Neural-network predictions for real and hypothetical materials

Task: estimate the ML-r2SCAN with HSE06 band edges result for the O vacancy (VO) in Mg₃O₆W in R3̄ (in the growth that favours it most) (remark: further charges may be stable).
Answer: defect formation energy E^f for a mid-gap Fermi level -0.3 eV

Q: What does ML-r2SCAN with HSE06 band edges give for N-site C (CN) in Ba₄MgN₆Si₂ in Fddd (in the growth that favours it most) (remark: further charges may be stable)?
A: The defect formation energy E^f for a mid-gap Fermi level is 1.9 eV.

Q: What does ML-r2SCAN with HSE06 band edges give for Se-site N (NSe) in ordered CuAlTe₀.₅Se₁.₅ in C2 (in the growth that favours it most) (remark: further charges may be stable)?
A: The defect formation energy E^f for a mid-gap Fermi level is 1.9 eV.

Task: estimate the ML-r2SCAN with HSE06 band edges result for Si-site Al (AlSi) in orthoenstatite MgO₃Si (in the growth that favours it most) (remark: further charges may be stable).
Answer: defect formation energy E^f for a mid-gap Fermi level 0.3 eV

Q: What does ML-r2SCAN+rVV10 with HSE06 band edges give for the Se vacancy (VSe) in GaSe₆Y₃ in Cmc2₁ (in the growth that favours it most) (remark: further charges may be stable)?
A: The defect formation energy E^f for a mid-gap Fermi level is 1.6 eV.

Q: What does an ML model of the study of a defect (r2SCAN, against HSE06's band edges) give for Sc on Ge's site in Ge3SnO8 in Immm (remark: further charges may be stable)?
A: The ΔEf of the defect at midgap under optimal growth conditions for its formation is 1.3 eV.

Q: What does ML-r2SCAN with HSE06 band edges give for an Am self-interstitial (Amᵢ) in AmB₄O₇ in Pmn2₁ (in the growth that favours it most) (remark: further charges may be stable)?
A: The defect formation energy E^f for a mid-gap Fermi level is 6.3 eV.

Task: estimate the ML-r2SCAN with HSE06 band edges result for interstitial Cl in InAsSe3 in Cmc21 (in the growth that favours it most) (remark: further charges may be stable).
Answer: defect formation energy E^f for a mid-gap Fermi level 1.3 eV

Task: estimate the ML-r2SCAN+rVV10 with HSE06 band edges result for Te-site N (NTe) in Ag₅CsTe₃ in P4₂/mnm (in the growth that favours it most) (remark: further charges may be stable).
Answer: defect formation energy E^f for a mid-gap Fermi level 4.4 eV

Q: What does ML-r2SCAN+rVV10 with HSE06 band edges give for a Se-on-P antisite defect (SeP) in CuIn₃P₂Se₂ in P4̄m2 (in the growth that favours it most) (remark: further charges may be stable)?
A: The defect formation energy E^f for a mid-gap Fermi level is 0.0 eV.

Task: estimate the ML model of the study of a defect (r2SCAN, against HSE06's band edges) result for Cl on S's site in BaZnS2 in Pnma (remark: further charges may be stable).
Answer: ΔEf of the defect at midgap under optimal growth conditions for its formation 0.2 eV

Task: estimate the ML-r2SCAN with HSE06 band edges result for P vacancy in HoPO4 in I41/amd (in the growth that favours it most) (remark: further charges may be stable).
Answer: defect formation energy E^f for a mid-gap Fermi level 4.5 eV

Task: estimate the ML model of the study of a defect (r2SCAN, against HSE06's band edges) result for the H interstitial (Hᵢ) in Al₂Ge₃O₁₂Sr₃ in Ia3̄d (remark: further charges may be stable).
Answer: ΔEf of the defect at midgap under optimal growth conditions for its formation 0.7 eV

Q: What does an ML model of the study of a defect (r2SCAN+rVV10, against HSE06's band edges) give for O-site N (NO) in O₆P₄ in P2₁/m (remark: further charges may be stable)?
A: The ΔEf of the defect at midgap under optimal growth conditions for its formation is 1.0 eV.

Task: estimate the ML-r2SCAN+rVV10 with HSE06 band edges result for interstitial O in GeS2 in I41/acd (in the growth that favours it most) (remark: further charges may be stable).
Answer: defect formation energy E^f for a mid-gap Fermi level 1.4 eV

Task: estimate the ML-r2SCAN with HSE06 band edges result for a F self-interstitial (Fᵢ) in F₆LiTa in R3̄ (in the growth that favours it most) (remark: further charges may be stable).
Answer: defect formation energy E^f for a mid-gap Fermi level 1.0 eV

Q: What does ML-r2SCAN with HSE06 band edges give for O vacancy in C11H16BNO4 in P21 (in the growth that favours it most) (remark: further charges may be stable)?
A: The defect formation energy E^f for a mid-gap Fermi level is 1.5 eV.

Task: estimate the ML-r2SCAN with HSE06 band edges result for Mg on Y's site in Y2O3 in P-3m1 (in the growth that favours it most) (remark: further charges may be stable).
Answer: defect formation energy E^f for a mid-gap Fermi level 0.0 eV

Task: estimate the ML model of the study of a defect (r2SCAN, against HSE06's band edges) result for Pb-site La (LaPb) in O₅PbY₂ in Pnma (remark: further charges may be stable).
Answer: ΔEf of the defect at midgap under optimal growth conditions for its formation 1.3 eV

Q: What does ML-r2SCAN+rVV10 with HSE06 band edges give for As-site H (HAs) in As₂BaGa₂ in P2₁/c (in the growth that favours it most) (remark: further charges may be stable)?
A: The defect formation energy E^f for a mid-gap Fermi level is 1.4 eV.

Task: estimate the ML-r2SCAN with HSE06 band edges result for Mg on Al's site in GaAlN2 in I-42d (in the growth that favours it most) (remark: further charges may be stable).
Answer: defect formation energy E^f for a mid-gap Fermi level 1.0 eV

Task: estimate the ML-r2SCAN with HSE06 band edges result for vanadium-site Nb (Nb_V) in Ca₂O₇V₂ in C2/m (in the growth that favours it most) (remark: further charges may be stable).
Answer: defect formation energy E^f for a mid-gap Fermi level 1.1 eV

Q: What does ML-r2SCAN with HSE06 band edges give for Mg on Na's site in Na2Mg2US6 in C2/m (in the growth that favours it most) (remark: further charges may be stable)?
A: The defect formation energy E^f for a mid-gap Fermi level is -0.1 eV.

Task: estimate the ML-r2SCAN with HSE06 band edges result for Ag on Cd's site in Zn2CdSiSe4 in Pmn21 (in the growth that favours it most) (remark: further charges may be stable).
Answer: defect formation energy E^f for a mid-gap Fermi level 0.0 eV

Q: What does an ML model of the study of a defect (r2SCAN, against HSE06's band edges, with one trapped carrier's self-interaction removed) give for the H interstitial (Hᵢ) in zircon-type BO₄Ta (remark: further charges may be stable)?
A: The ΔEf of the defect at midgap under optimal growth conditions for its formation is 1.3 eV.

Q: What does an ML model of the study of a defect (r2SCAN, against HSE06's band edges, with one trapped carrier's self-interaction removed) give for the Nb vacancy (VNb) in Li₄NbO₆Rh in C2 (remark: further charges may be stable)?
A: The ΔEf of the defect at midgap under optimal growth conditions for its formation is 1.3 eV.

Task: estimate the ML model of the study of a defect (r2SCAN, against HSE06's band edges) result for O-site N (N_O) in O₄ScV in I4₁/amd (remark: further charges may be stable).
Answer: ΔEf of the defect at midgap under optimal growth conditions for its formation 3.5 eV

Task: estimate the ML-r2SCAN+rVV10 with HSE06 band edges result for the Te vacancy (VTe) in ordered ZnTe₀.₅Se₀.₅ in I4̄2d (in the growth that favours it most) (remark: further charges may be stable).
Answer: defect formation energy E^f for a mid-gap Fermi level 2.4 eV

Task: estimate the ML-r2SCAN with HSE06 band edges result for a P-on-As antisite defect (PAs) in AsIn₃Mg₂P₆Sn₂ in P1̄ (in the growth that favours it most) (remark: further charges may be stable).
Answer: defect formation energy E^f for a mid-gap Fermi level -0.1 eV

Q: What does ML-r2SCAN with HSE06 band edges give for Ag on C's site in ScC6As in P63mc (in the growth that favours it most) (remark: further charges may be stable)?
A: The defect formation energy E^f for a mid-gap Fermi level is 3.3 eV.

Q: What does ML-r2SCAN with HSE06 band edges give for a F self-interstitial (Fᵢ) in Ca₄CdF₁₀ in R3̄m (in the growth that favours it most) (remark: further charges may be stable)?
A: The defect formation energy E^f for a mid-gap Fermi level is -0.2 eV.

Q: What does ML-r2SCAN with HSE06 band edges give for Be-site Li (LiBe) in AlBeLa₃S₇ in P6₃ (in the growth that favours it most) (remark: further charges may be stable)?
A: The defect formation energy E^f for a mid-gap Fermi level is 0.2 eV.